Machine-learning estimates, not calculations

At the ML-r²SCAN+rVV10 level, a film of CoPt(100) [P4/mmm] on Ca2Nb2O7(110) [Fd-3m] (remark: this method failed a lab check: work of separation) shows an interface separation energy of 1.3 J m⁻².
According to ML-r²SCAN+rVV10, a film of ZrMo2(111) [Fd-3m] on NbRh3(100) [Pm-3m] has an interface separation energy of 5.3 J m⁻².
At the ML-r²SCAN+rVV10 level, the Pt(001)/BaWO4(101) (scheelite structure) interface (remark: this method failed a lab check: a work of adhesion's change between two substrates) shows a work of interfacial separation per unit area of 0.7 J m⁻².
At the ML-r²SCAN+rVV10 level, a film of SnO2(100) [P42/mnm] on KPrTe2(10-14) [R-3m] shows an interface separation energy of 1 J m⁻².
According to ML-r²SCAN+rVV10, the Cu(001)/Pd2Si(10−11) (Fe2P structure) interface (remark: this method has passed no lab check, and failed one on pairs that react) has a work of interfacial separation per unit area of 2.7 J m⁻².
According to ML-r²SCAN+rVV10, a film of Co2MnSi(110) [Fm-3m] on Nd(0001) [P63/mmc] has an interface separation energy of 3 J m⁻².
According to ML-r²SCAN+rVV10, Pnma Fe3C(010) on Pm-3m PrB6(111) has an interface separation energy of 3.1 J m⁻².
At the ML-r²SCAN+rVV10 level, a film of ZrRu(100) [Pm-3m] on CuAl(11-2) [C2/m] shows an interface separation energy of 4.2 J m⁻².
At the ML-r²SCAN+rVV10 level, a film of Ta2Se3(10-1) [P21/m] on Mn2Au(001) [I4/mmm] shows an interface separation energy of 1.6 J m⁻².
According to ML-r²SCAN+rVV10, a film of CdCN2(01-12) [R-3m] on Cs2TeCl6(110) [Fm-3m] has an interface separation energy of 0.3 J m⁻².
At the ML-r²SCAN+rVV10 level, a film of ZrW2(100) [Fd-3m] on Cs2ZrCl6(100) [Fm-3m] (remark: this method failed a lab check: work of separation) shows an interface separation energy of 0.5 J m⁻².
At the ML-r²SCAN+rVV10 level, a film of Pr2O2S(0001) [P-3m1] on BaSnF6(11-20) [R-3] shows an interface separation energy of 0.8 J m⁻².
At the ML-r²SCAN+rVV10 level, a film of DyH2(111) [Fm-3m] on Ti(0001) [P63/mmc] shows an interface separation energy of 2.5 J m⁻².
According to ML-r²SCAN+rVV10, a film of MoP(10-10) [P-6m2] on Y2SiO5(10-1) [C2/c] (remark: this method failed a lab check: work of separation) has an interface separation energy of 0.9 J m⁻².
According to ML-r²SCAN+rVV10, the Ta(110)/TaB(101) (CrB structure) interface (remark: this method has passed no lab check, and failed one on pairs that react) has a work of interfacial separation per unit area of 4.8 J m⁻².
At the ML-r²SCAN+rVV10 level, F-43m InP(100) on I4/m Ba2CaWO6(001) shows an interface separation energy of 1.3 J m⁻².